# Learned estimates of DFT results for known or invented materials

[ML-PBEsol] perovskite LaWN3(11-20) surface: surface energy σ = 1.51 J/m^2
[ML-r²SCAN+U] K2MnGeO4(100) surface [Pc], from the bulk band edges: IP = 3.60 eV
[ML-r²SCAN+rVV10 with HSE06 band edges] ruthenium aluminide (100) (Pm-3m)/boron arsenide (110) (F-43m) interface (remark: this method failed a lab check): n-type barrier height = 1.36 eV
[ML-r²SCAN with HSE06 band edges] tantalum disilicide contact to c-BN(001) (remark: this method failed a lab check): n-type barrier height = 2.94 eV
[ML-r2SCAN] Ni3Pd5S2 [P1]: K0 = 146 GPa
[ML-r2SCAN] LiGeY4 [F-43m]: shear elastic modulus = 25.5 GPa
[ML-r²SCAN+rVV10] Im-3m Ta(111) on I4/mcm CuAl2(110) (remark: this method failed a lab check): work of separation W_sep = 3.95 J/m^2
[ML-r2SCAN] TiPdAg2 [P2/m], (101) surface: F adsorption energy (r2SCAN) = -2.00 eV
[ML-r2SCAN] Ti3Rh5 contact to InGaP2(110): interface energy E_int = 0.44 J/m^2
[ML-r2SCAN] Ti2Al2OsO7 [C2/c]: K0 = 200 GPa
[ML-RPBE] WNi2Ag(0001) surface [P6_3/mmc]: DFT-RPBE adsorption energy E_ads of H = 0.10 eV
[ML-r²SCAN+rVV10] Ra3As2Si2Se [Ima2], neutral missing Se atom, Se-rich: formation energy = 4.59 eV
[ML-r2SCAN] Sc2PtIrGa4 [Amm2]: ΔEf = -0.87 eV/atom
[ML-r2SCAN] amorphous Fe29Al36B21W14 (remark: a learned potential made the glass): gravimetric density = 7.22 g/cm³
[ML-DD-RSH-CAM] YCrNbO7 [P2/c], missing O atom (remark: further charges may be stable): E(0/+) - E_VBM = 4.47 eV
[ML-r²SCAN with HSE06 band edges] trinickel silicide contact to 3C-SiC(110) (remark: this method failed a lab check): n-type barrier height = 0.64 eV
[ML-RPBE] AlGaCo2(0001) surface [P6/mmm]: DFT-RPBE adsorption energy E_ads of O = -0.46 eV
[ML-PBEsol] Mo2ReGe [P4_2/mmc]: shear elastic modulus = 119 GPa
[ML-r²SCANh] Na3TaS4 [P-42_1c]: ΔEf = -1.34 eV/atom
[ML-r2SCAN] Sr3ZnO4 [Pbam] (remark: without LO-TO splitting): highest optical phonon frequency at Γ = 533 cm⁻¹
[ML-r²SCAN+rVV10] niobium(111) (Im-3m) grown on thallium hexachloroplatinate (111) (Fm-3m) (remark: this method failed a lab check): work of separation W_sep = 2.23 J/m^2
[ML-r2SCAN] Sn solute in hcp Co at 450 K: free energy of grain boundary segregation = -0.58 eV
[ML-HSE06] BeAlAsSe [R3m], missing As atom (remark: further charges may be stable): E(0/+) - E_VBM = 1.37 eV
[ML-HSE06+SOC] In0.0625Al0.6875Ga0.25Sb/Zn0.3125Cd0.1875Mg0.5Se heterostructure (substrate: InP0.5Sb0.5(001)) (remark: this method failed a lab check): valence band offset Ev(In0.0625Al0.6875Ga0.25Sb) − Ev(Zn0.3125Cd0.1875Mg0.5Se) = 1.45 eV
[ML-r2SCAN] RbNUS3 [Cmcm]: ΔEf = -1.32 eV/atom
[ML-r²SCAN+rVV10] amorphous Sb67Ge13S10Te10 (remark: a learned potential made the glass): gravimetric density = 5.75 g/cm³
[ML-r²SCAN+rVV10] amorphous Zn73C14Na13 oxide (remark: a learned potential made the glass): Young's modulus of elasticity = 73 GPa
[ML-r2SCAN] Hf15WO32 [P1]: high-frequency dielectric constant ε∞ = 4.74
[ML-r2SCAN] Sr3In2F12 [P4/mbm], at 300 K: isotope-pure lattice thermal conductivity (LTC) = 1.37 W m⁻¹ K⁻¹
[ML-HSE06] Ag2HgSnSe2S2 [P1], S vacancy (remark: further charges may be stable): E(−/0) - E_VBM = 0.95 eV
[ML-r2SCAN] Tb2Ni6ZrAl9 [P6/mmm]: room-temperature resistivity = 20.6 uOhm cm
[ML-r²SCAN+rVV10] P4/mcc TaTe4(110) on Pnma ThS2(011), fit 2 (remark: this method failed a lab check): work of separation W_sep = 0.40 J/m^2